Surrogate-model predictions

crystal & method & remark & work of separation [J/m²] \\
\hline
NiAl(110) (Pm-3m)/BaTiF6(01-12) (R-3m) interface & surrogate r2SCAN+rVV10 & this method failed a lab check: work of separation & 0.59 \\
Zr2Se(110) (Pnnm)/AuSn(10-11) (P63/mmc) interface & surrogate r2SCAN+rVV10 & - & 2.68 \\